Estimates, from a fitted model

What's the ML-estimated lattice thermal conductivity of AlCoBi2? It's 8 W/(m K).